ML-r²SCAN gives B₈Se₃N₄O₃ [Cm] a Fröhlich coupling constant α for electrons of 0.65.
ML-r²SCAN predicts that Ba₂VN₃ [C2/c] has a Fröhlich coupling constant α for electrons of 1.88.
ML-r²SCAN predicts that Zn₂(BO₃)(OH) [P2₁] has a Fröhlich coupling constant α for electrons of 2.00.
ML-r²SCAN predicts that CsNaMg₂Ge₄O₁₀F₂ [C2/m] has a Fröhlich coupling constant α for electrons of 2.65.
ML-r²SCAN gives NaGe3N3 [Pmc21] a Fröhlich coupling constant α for electrons of 0.89.
ML-r²SCAN predicts that CaDy₂O₄ [Pnma] has a Fröhlich coupling constant α for electrons of 3.02.
ML-r2SCAN+rVV10 and r2SCAN predicts that K2InGaSn4 [Cc] has a Fröhlich coupling constant α for electrons of 0.176.
ML-r2SCAN+rVV10 and r2SCAN gives CaN [P6̄2m] a Fröhlich coupling constant α for electrons of 1.32.
ML-r²SCAN gives Sr(OH)Cl [Pnma] a Fröhlich coupling constant α for electrons of 2.98.
ML-r²SCAN predicts that CdInPS [P3m1] has a Fröhlich coupling constant α for electrons of 0.263.
ML-r2SCAN+rVV10 and r2SCAN gives Ge₈Te₇O [P1̄] a Fröhlich coupling constant α for electrons of 0.314.
ML-r2SCAN+rVV10 and r2SCAN gives BiSbSe₃ [R3m] a Fröhlich coupling constant α for electrons of 0.48.
ML-r²SCAN predicts that Ba₂TiN₃ [P1̄] has a Fröhlich coupling constant α for electrons of 2.08.
ML-r²SCAN predicts that BaCa2P2 [P63/mmc] has a Fröhlich coupling constant α for electrons of 1.58.
ML-r²SCAN gives RbAu₂As [Cmcm] a Fröhlich coupling constant α for electrons of 0.89.
ML-r²SCAN predicts that Rb₂KAcF₆ [P2₁/c] has a Fröhlich coupling constant α for electrons of 5.6.